Estimates, from a fitted model

For each compound: ML-estimated bulk modulus [GPa]; ML-estimated atomic volume [Å³]
erbium tungsten carbide (Er2W2C3) | 187, 14.2
Ba2CrBi2PtO9 | 81, 15.5
Zn0.39Co0.61O | 170, 10.0
barium magnesium potassium hydride (BaMg5K6H18) | 32.3, 14.1
Na2CoH4S2O10 | 43.4, 10.3
zirconium copper oxide (ZrCuO3) | 113, 11.9
manganese germanide (Mn3.2Ge0.8) | 89, 13.2
KSr4B3N6 (space group Im-3m) | 71, 16.3
strontium niobium oxide (Sr4Nb2O9) | 98, 15.2
zirconium tin fluoride (Zr0.96Sn0.04F4) | 74, 12.5
Y0.1Tm0.9BO3 | 163, 11.1
LaIrSi2 (space group Cmcm) | 134, 19.1
Sb5Ir4 | 163, 19.8
Br10FeScTe | 11.5, 33
chromium cobalt antimonide (CrCo2Sb) | 172, 13.6
strontium nitride (SrN4) | 41.3, 15.1